Estimates, from a fitted model

compound | ML-estimated cell parameter a [Å]
BiCrRuO6 (P312) = 4.91
YMn6Sn5.6Ge0.4 (P6/mmm) = 5.51
PdIr3 (Pm-3m) = 3.60
SmCuSb (P6_3/mmc) = 4.42
Zn2PdAu (Fm-3m) = 5.50
KAg4O3 (P4/mmm) = 4.93
SrNi4Si2 (I4/mcm) = 7.3
LiPt3O4 (Pm-3n) = 5.10